tetragonal Ca4ZnZr (space group P4/mmm) / ML-r2SCAN meta-GGA / spectral width of the hyperbolic regime: 0.000 eV
tetragonal In3La4Mg (space group P4/mmm) / ML-r2SCAN meta-GGA / spectral width of the hyperbolic regime: 0.000 eV
tetragonal C2CaCrMn (space group I-4m2) / ML-r2SCAN meta-GGA / spectral width of the hyperbolic regime: 0.000 eV
monoclinic Al3Au24HfSc4 (space group P2) / ML-r2SCAN meta-GGA / spectral width of the hyperbolic regime: 0.000 eV
trigonal Cu2P2U (space group P-3m1) / ML-r2SCAN meta-GGA / spectral width of the hyperbolic regime: 0.000 eV
hexagonal B2GdOs3 (space group P6/mmm) / ML-r2SCAN meta-GGA / spectral width of the hyperbolic regime: 0.000 eV
monoclinic CuNbTe4 (space group C2/m) / ML-r2SCAN meta-GGA / spectral width of the hyperbolic regime: 0.000 eV
trigonal LiSb11 (space group P3m1) / ML-r²SCAN+rVV10 / spectral width of the hyperbolic regime: 0.000 eV
hexagonal Ca2Gd2Si5Zn3 (space group P-6m2) / ML-r2SCAN meta-GGA / spectral width of the hyperbolic regime: 0.096 eV
PbHo5Te5 (space group C2/m) / ML-r2SCAN meta-GGA / spectral width of the hyperbolic regime: 0.000 eV
LaIrPdAs2 (space group P4/nmm) / ML-r2SCAN meta-GGA / spectral width of the hyperbolic regime: 0.000 eV
rhombohedral FeNiPd2 (space group R-3) / ML-r2SCAN meta-GGA / spectral width of the hyperbolic regime: 0.000 eV